{"compound": "C2 N1 Ta1 Zr2", "space_group": "P-3m1", "system": "(01-14) facet", "method": "ML-DFT-r2SCAN", "specific surface energy [J m-2]": 1.70}
{"compound": "Ca1 F16 Mg4 Tl3", "space_group": "Imm2", "system": "(110) facet", "method": "ML-r2SCAN+U", "specific surface energy [J m-2]": 0.49}
{"compound": "Ag1 As2 Au1 Rb4", "space_group": "C2/m", "system": "(001) facet", "method": "ML-DFT-r2SCAN", "specific surface energy [J m-2]": 0.25}
{"compound": "Al2 Be13 Co2 Li1", "space_group": "P-6m2", "system": "(10-11) facet", "method": "ML-DFT-r2SCAN", "specific surface energy [J m-2]": 2.04}
{"compound": "Cu2SnS2", "space_group": "P21/c", "system": "(20-1) surface", "method": "ML-DFT-r2SCAN", "specific surface energy [J m-2]": 0.27}
{"compound": "Li2 Se2 Sn1 Te2 Zn1", "space_group": "C2", "system": "(201) facet", "method": "ML-r2SCAN+rVV10", "specific surface energy [J m-2]": 0.48}
{"compound": "B1 N1 O3 Y2", "space_group": "P3m1", "system": "(10-10) facet", "method": "ML-DFT-r2SCAN", "specific surface energy [J m-2]": 1.15}
{"compound": "La2 N1 P1 Se4", "space_group": "Cmme", "system": "(110) facet", "method": "ML-r2SCAN+rVV10", "specific surface energy [J m-2]": 0.44}
{"compound": "Fe5LiGa2", "space_group": "P-4m2", "system": "(111) surface", "method": "ML-DFT-r2SCAN", "specific surface energy [J m-2]": 1.72}
{"compound": "In1 Sc1 Zn1", "space_group": "P-62m", "system": "(10-10) facet", "method": "ML-DFT-r2SCAN", "specific surface energy [J m-2]": 1.31}
{"compound": "Ba3 F8 Pb1", "space_group": "I4/mmm", "system": "(102) facet", "method": "ML-DFT-r2SCAN", "specific surface energy [J m-2]": 0.39}
{"compound": "Mo1 O5 Sr2", "space_group": "P212121", "system": "(100) facet", "method": "ML-DFT-r2SCAN", "specific surface energy [J m-2]": 0.68}